Surrogate-model predictions

ML-HSE06 gives Li on Ga's site next to Sn on Ga's site in wurtzite GaN a fixed-charge binding energy for Li_Ga(-1) + Sn_Ga(+1) → Li_Ga–Sn_Ga(0) of 0.63 eV.
ML-HSE06 predicts that the 1NN complex of Y at a site normally held by Al with the C interstitial in wurtzite AlN (remark: shallow levels aren't counted) has a transition level above valence band (0/-1) of 3.48 eV.
ML-estimated HSE06 predicts that the Lu_Hf-Sn_Hf pair in monoclinic HfO2 [P21/c] has a binding energy, neutral complex from neutral partners of 0.15 eV.
surrogate r2SCAN gives the -3 state of vacancy-assisted Fe on Sc sites (with V_Sc) in Sc2O3 [Ia-3] (bixbyite) a migration barrier of 2.29 eV.
ML-estimated r2SCAN predicts that the interstitial Sb atom in charge state -1 in Si3N4 (β-phase) has an activation energy for migration of 0.3 eV.
ML-HSE06 predicts that an extra, interstitial C atom beside Ga in place of one Si atom in α-quartz SiO2 (remark: shallow levels aren't counted) has a +1/0 thermodynamic level (from VBM) of 3.61 eV.
estimated r2SCAN predicts that K in interstitial configuration in charge state +1 in SnO2 [P42/mnm] (rutile) has a kinetic barrier to long-range diffusion of 0.38 eV.
ML-HSE06 predicts that Be on Mg's site next to N on O's site in periclase (MgO) has a binding energy (attraction positive) for Be_Mg(0) + N_O(+1) → Be_Mg–N_O(+1) of 0.92 eV.